Estimates, from a fitted model

# ML-estimated energy gap [eV]
CoCrBO$_4$ is 3.1
NaRuS$_2$O$_8$ is 2.2
Na2SnF6 is 7.1
Ca3In1.8Ga0.2P4 is 1.6
Sr$_3$CoIr$_2$O$_9$ is 0.50
Ba$_2$Sc$_{0.1}$Ti$_{0.9}$O$_3$F$_2$ is 3.6
CsYHgTe$_3$ (Cmcm, #63) is 1.8
Cu0.5Hg0.05Ge0.95Pb1.75S4 is 1.5
Ba$_4$Sb$_3$S$_8$Br is 2.1
Mg2Pr3Ta3O14 is 4.1
NaMgN is 2.2
LiInGeRuS$_6$ is 2.0
Al$_{0.99}$Cd$_{0.01}$Sb$_{0.96}$Te$_{0.04}$ is 1.7
Li0.4Ag0.6Cl is 3.9
ZnFeGe$_3$Ir$_3$O$_{14}$ is 1.8
BiOCl$_{0.27}$Br$_{0.73}$ is 2.8
AgBa$_3$GaS$_5$ is 2.9
F-43m Cd0.05Zn0.95S is 3.5
Rb0.04Tl1.96SiHgTe4 is 0.77
Cs$_2$PbI$_2$Cl$_4$ is 2.2
RuPSe is 1.1
Zn$_9$P$_5$I$_6$ is 2.4
CuSbPbS1.2Se1.8 is 1.0
Rb3SbTe3 is 1.7